compound; symmetry; system; theory; remark; result
orthorhombic AgPt2Se2; Ibam; -; ML-r2SCAN; -; formation energy from the elements -0.1 eV per atom
WNCl3 bilayer; -; -; ML-r2SCAN+rVV10; this method failed a lab check; separation energy per unit area 0.18 J/m^2
amorphous 75SiO2-25Bi2O3 (mol%); -; -; ML-r2SCAN+rVV10; a learned potential made the glass; E-modulus 56 GPa
monoclinic O2N2F; C2/c; -; ML-r2SCAN; -; formation energy from the elements -0.2 eV per atom
Zn2Sn2AsP3; C2; Si on P's site; ML-DD-RSH-CAM; further charges may be stable; (-/0) level relative to the valence band maximum 0.1 eV
Cr3Pt on amorphous ZrO2; -; -; ML-r2SCAN; a learned potential made the glass; unrelaxed interfacial separation energy per unit area 2.9 J/m^2
cubic BaSr2P9Rh9; F-43m; -; ML-r2SCAN; -; electrical resistivity at 300 K 95 micro-ohm cm
triclinic LiCrO3F; P-1; -; ML-HSE06; -; optical permittivity ε_opt 2.9
Ge channel with an amorphous YO0.91N0.39 dielectric; -; -; ML-r2SCAN with hybrid band edges; "a learned potential made the glass; this method failed a lab check"; conduction-band offset (Y1O0.91N0.39 minus Ge) 1.6 eV
tetragonal Sr2FeAlPO3; P4/nmm; neutral V_O center, O-rich growth conditions; ML-r2SCAN; -; formation enthalpy 6.1 eV
Zr4Rh2Al; R-3m; -; ML-r2SCAN; -; formation energy from the elements -0.6 eV per atom
amorphous HfO2 with a BeSi3 overlayer, with 7 interfacial O atoms per nm²; -; -; ML-r2SCAN; a learned potential made the glass; unrelaxed interfacial separation energy per unit area 3.2 J/m^2